At the ML-DFT (r2SCAN) level, Ni3BiN (Pm-3m, #221) shows an optical dielectric constant (imaginary part, 633 nm) of 13.1.
According to ML-DFT (r2SCAN), BaMg7Nb12N4 (P1) has an optical dielectric constant (imaginary part, 633 nm) of 21.2.
According to ML-DFT (r2SCAN), Hf3TiNb3N8 (R-3m, #166) has an optical dielectric constant (imaginary part, 633 nm) of 7.2.
At the ML-DFT (r2SCAN) level, BaNi3Si2 (Imma, #74) shows an optical dielectric constant (imaginary part, 633 nm) of 14.0.
According to ML-DFT (r2SCAN), V12MnGa3 (Pmmm, #47) has an optical dielectric constant (imaginary part, 633 nm) of 29.1.
At the ML-DFT (r2SCAN) level, LaIn2 (Imma, #74) shows an optical dielectric constant (imaginary part, 633 nm) of 22.8.
According to ML-DFT (r2SCAN), CsSrNb15ReH21 (Pnma, #62) has an optical dielectric constant (imaginary part, 633 nm) of 17.3.
At the ML-DFT (r2SCAN) level, LaAu2Zn5 (C2/m, #12) shows an optical dielectric constant (imaginary part, 633 nm) of 20.3.
At the ML-DFT (r2SCAN) level, Sc2Mg3Tl3 (P4/mmm, #123) shows an optical dielectric constant (imaginary part, 633 nm) of 21.4.
According to ML-DFT (r2SCAN), ScN2 (P6/mmm) has an optical dielectric constant (imaginary part, 633 nm) of 3.2.
At the ML-r2SCAN+rVV10 level, V3InBi5 (P6/mmm) shows an optical dielectric constant (imaginary part, 633 nm) of 22.8.
According to ML-DFT (r2SCAN), MnV2Ga2Sb3 (P-31m, #162) has an optical dielectric constant (imaginary part, 633 nm) of 20.9.
At the ML-DFT (r2SCAN) level, Ca3Pt8Cu (R3m, #160) shows an optical dielectric constant (imaginary part, 633 nm) of 18.8.
According to ML-DFT (r2SCAN), Mn2AuC (R-3m, #166) has an optical dielectric constant (imaginary part, 633 nm) of 21.3.
According to ML-DFT (r2SCAN), CaAl2Pd2PtAu6 (Amm2, #38) has an optical dielectric constant (imaginary part, 633 nm) of 16.0.
At the ML-DFT (r2SCAN) level, BiZn6Ir2 (C2/m) shows an optical dielectric constant (imaginary part, 633 nm) of 19.4.